Calculated results with some random noise added

crystal & space group & system & theory & remark & result \\
\hline
rutile SnO2 & - & Sb_Sn substitutional defect and the Al-on-Sn substitution on neighbouring sites & approximate HSE06 & - & binding energy (Fermi level at the conduction band's bottom) 0.43 eV \\
bulk hexagonal BN & - & complex of a single O atom replacing N and B substituting for N at nearest-neighbour separation & approximate HSE06 & - & fixed-charge binding energy for B_N(-2) + O_N(+1) → B_N–O_N(-1) 1.92 eV \\
diamond cubic Si & - & F interstitial next to Ga on the Si sublattice & approximate HSE06 & - & binding energy (positive if they attract) (Ga_Si(-1) + F_i(+1) → Ga_Si–F_i(0)) 0.99 eV \\
α-quartz SiO2 & - & As substituting for Si and F substituting for O side by side & approximate HSE06 & - & binding energy at E_F = the valence band's top -1.04 eV \\
alpha-quartz GeO2 & P3121 & Si in place of one Ge atom beside Al on the Ge site & approximate HSE06 & - & binding energy in the neutral charge state -0.15 eV \\
wurtzite AlN & P63mc & C on the N site paired with a vacancy on the N site & approximate HSE06 & - & charge-conserving binding energy for C_N(0) + v_N(+3) → C_N–v_N(+3) 0.38 eV \\
β-Si3N4 & - & complex of the Ti_Si substitutional defect and Si at a site normally held by N at nearest-neighbour separation & approximate HSE06 & - & binding energy (positive if they attract) (Si_N(+2) + Ti_Si(0) → Si_N–Ti_Si(+2)) 1.81 eV \\
cuprite (Cu2O) & - & Na_Cu-Na_Cu complex & approximate HSE06 & - & neutral binding energy 0.22 eV \\
wurtzite GaN & - & Zn_Ga-Ga_i pair & approximate HSE06 & Zn_Ga–Ga_i(0) has rearranged away from the named sites & binding energy (positive if they attract) (Zn_Ga(-1) + Ga_i(+1) → Zn_Ga–Ga_i(0)) 0.49 eV \\
hexagonal La2O3 & P-3m1 & nearest-neighbor pair of an extra, interstitial O atom and substitutional Ge on the La sublattice & approximate HSE06 & the host may rearrange around O_i(+2) & charge-conserving binding energy for Ge_La(+1) + O_i(+2) → Ge_La–O_i(+3) 0.01 eV \\
4H-SiC & - & Cl substituting for C as a nearest neighbour of As at a site normally held by Si & approximate HSE06 & - & pair binding energy (As_Si(+1) + Cl_C(+2) → As_Si–Cl_C(+3)) -0.72 eV \\
HfO2 & Pca21 & N on O's site next to Sc on Hf's site & approximate HSE06 & - & association energy for N_O(-1) + Sc_Hf(-1) → N_O–Sc_Hf(-2) -0.16 eV \\
sapphire (Al2O3) & - & Y_Al-Zn_Al pair & approximate HSE06 & - & reaction energy gain for Y_Al(0) + Zn_Al(+1) → Y_Al–Zn_Al(+1) 0.54 eV \\
zinc-blende GaAs & F-43m & Mg on Ga's site next to O on As's site & approximate HSE06 & - & binding energy of the complex formed via Mg_Ga(-1) + O_As(0) → Mg_Ga–O_As(-1) 0.51 eV \\
zircon-type HfSiO4 & - & N on the O sublattice with F substituting for O as its nearest neighbour & approximate HSE06 & - & association energy for F_O(+1) + N_O(+1) → F_O–N_O(+2) -0.4 eV \\
2H-WSe2 & - & Cl at a site normally held by Se with a single P atom replacing Se as its nearest neighbour & approximate HSE06 & - & E_B (neutral) 1.33 eV \\
zinc-blende GaP & - & substitutional S on the P site adjacent to a single Ga vacancy & approximate HSE06 & v_Ga can rearrange into a lower defect & binding energy with pair and constituents neutral 3.04 eV \\
bulk 2H-MoS2 & - & Nb on the Mo site next to O on the S site & approximate HSE06 & - & binding energy, neutral complex from neutral partners 0.05 eV \\
HfZrO4 & Pc & nearest-neighbor pair of a H atom at an interstitial site and Y substituting for Zr, an ordered alloy & approximate HSE06 & the host may rearrange around Y_Zr(+1) & complex binding energy with E_F at the host's own trapped hole's level -0.33 eV \\
α-SnO & P4/nmm & K_Sn substitution next to a missing O atom & approximate HSE06 & - & E_B (neutral) 0.88 eV \\
cubic diamond (C) & - & complex of Al at a site normally held by C and the Sn_C substitutional defect at nearest-neighbour separation & approximate HSE06 & - & binding energy (positive if they attract) (Al_C(-1) + Sn_C(0) → Al_C–Sn_C(-1)) -2.09 eV \\
monoclinic ZrO2 & - & Zr vacancy beside a F_O substitution & approximate HSE06 & the host may rearrange around F_O–v_Zr(0); F_O–v_Zr can rearrange into a lower defect; the host may rearrange around v_Zr(0); v_Zr can rearrange into a lower defect & E_B (neutral) 3.8 eV \\
zinc-blende InP & - & nearest-neighbor pair of P replacing an In atom and a P_In substitution & approximate HSE06 & - & fixed-charge binding energy for P_In(+1) + P_In(+1) → P_In–P_In(+2) 1.36 eV \\
bixbyite In2O3 & - & N at a site normally held by O immediately neighbouring Al at a site normally held by In & approximate HSE06 & the host may rearrange around Al_In–N_O(+4) & association energy for Al_In(0) + N_O(+4) → Al_In–N_O(+4) 0.93 eV \\